the Al host with Zr solute at T = 750 K was studied in ML-DFT (r2SCAN), where its grain boundary segregation free energy equals -0.43 eV. a TiCoSb(100) [F-43m]/SrP(10-10) [P-62m] heterostructure, coincidence cell 2 was studied in ML-r2SCAN+rVV10 with HSE06 band edges, where its hole barrier from TiCoSb into SrP equals -0.20 eV. Within ML-r2SCAN+rVV10 with HSE06 band edges, Fm-3m Rh(100) on I4/mmm Th2N2Te(103) (remark: this method failed a lab check) is found to have an n-type barrier height of 1.25 eV. FrNaCdH<sub>4</sub> (#129) was studied in ML-DFT (r2SCAN), where its estimated E<sub>g</sub> equals 3.00 eV. La3CoGeS7 (P63) was studied in ML-DFT (r2SCAN), where its bulk modulus B<sub>0</sub> equals 63 GPa. the CuAu(101)/TaSi<sub>2</sub>(11−21) interface was studied in ML-r2SCAN+rVV10 (remark: this method failed a lab check), where its work of separation W<sub>sep</sub> equals 2.83 J/m². Within ML-r2SCAN+rVV10, CaAgAs(0001) [P-62m] on top of Pt<sub>3</sub>Te<sub>4</sub>(0001) [R-3m] (remark: this method failed a lab check) is found to have a work of separation W<sub>sep</sub> of 0.90 J/m². Within ML-r2SCAN+U, a (0001)-oriented surface of Mg<sub>2</sub>MnF<sub>6</sub> (#164) is found to have an ionization potential (IP) of 7.15 eV. Within ML-DFT (r2SCAN), TlAgMgHgS<sub>4</sub> (#82) (remark: without LO-TO splitting) is found to have a highest Γ-point phonon frequency of 338 cm-1. Within ML-DFT (r2SCAN), ordered Al<sub>0.5</sub>In<sub>0.5</sub>Y<sub>2</sub> (#66) is found to have an estimated E<sub>g</sub> of 0.00 eV. Within ML-HSE06+SOC, In0.375Ga0.625As/In0.5625Al0.25Ga0.1875As on InP(110) (remark: this method failed a lab check) is found to have a hole barrier from In<sub>0.375</sub>Ga<sub>0.625</sub>As into In<sub>0.5625</sub>Al<sub>0.25</sub>Ga<sub>0.1875</sub>As of 0.16 eV. Within ML-r2SCAN with HSE06 band edges, a Fe<sub>i</sub> center in KRbBaNb<sub>2</sub>O<sub>7</sub> (#2) (under the most favorable growth conditions for the defect) (remark: further charges may be stable) is found to have a formation energy (E<sub>F</sub> = E<sub>g</sub>/2) of 0.41 eV.